According to ML-r²SCAN+rVV10 with HSE06 band edges, R-3m NaLuS2(0001) on Pn-3m Cu2O(110) has a valence offset (film less substrate) of -1.06 eV.

At the ML-r²SCAN+rVV10 with HSE06 band edges level, an AlPO4(0001)/ZnSiO3(100) heterostructure shows a valence offset (film less substrate) of -0.33 eV.

At the ML-r²SCAN+rVV10 with HSE06 band edges level, a monoclinic ZrO2(11-1)/PtAs2(100) heterostructure shows a valence offset (film less substrate) of -3.00 eV.

At the ML-r²SCAN+rVV10 with HSE06 band edges level, an AlAs(110)/AlF3(0001) heterostructure shows a valence offset (film less substrate) of 6.50 eV.

At the ML-r²SCAN+rVV10 with HSE06 band edges level, a KLuS2(10-11)/RbNdSe2(0001) heterostructure (remark: 4f levels left out) shows a valence offset (film less substrate) of -1.57 eV.

According to ML-r²SCAN+rVV10 with HSE06 band edges, a CdZnTe2(100) [zincblende (110)]/ferroelectric orthorhombic HfO2(110) heterostructure has a valence offset (film less substrate) of 2.94 eV.

According to ML-r²SCAN+rVV10 with HSE06 band edges, an InP(100)/InP(110) heterostructure, fit 2 has a valence offset (film less substrate) of 0.01 eV.

According to ML-r²SCAN+rVV10 with HSE06 band edges, a Bi2O2Se(112)/KF(100) heterostructure has a valence offset (film less substrate) of 3.88 eV.

At the ML-r²SCAN+rVV10 with HSE06 band edges level, P4/n SrBr2(001) on I-42m Cu2HgGeS4(001) shows a valence offset (film less substrate) of -1.73 eV.

According to ML-r²SCAN+rVV10 with HSE06 band edges, a ZnGeP2(100)/La2Si2O7(001) heterostructure has a valence offset (film less substrate) of 3.22 eV.

According to ML-r²SCAN+rVV10 with HSE06 band edges, a TiO2(101) [I41/amd]/Gd3BiO3(001) heterostructure (remark: 4f levels left out) has a valence offset (film less substrate) of -3.91 eV.

At the ML-r²SCAN+rVV10 with HSE06 band edges level, an orthorhombic BaTiO3(100)/MgF2(100) heterostructure shows a valence offset (film less substrate) of 3.43 eV.

At the ML-r²SCAN+rVV10 with HSE06 band edges level, a tetragonal BaTiO3(100)/SrO(100) heterostructure shows a valence offset (film less substrate) of 0.10 eV.

At the ML-r²SCAN+rVV10 with HSE06 band edges level, a KErTe2(10-14)/SrTiO3(100) heterostructure (remark: 4f levels left out) shows a valence offset (film less substrate) of 3.15 eV.

According to ML-r²SCAN+rVV10 with HSE06 band edges, a MgSe(100)/Li3NbO4(110) heterostructure has a valence offset (film less substrate) of 2.82 eV.

At the ML-r²SCAN+rVV10 with HSE06 band edges level, a PtAs2(110)/hexagonal CuAlO2(11-20) heterostructure shows a valence offset (film less substrate) of 0.90 eV.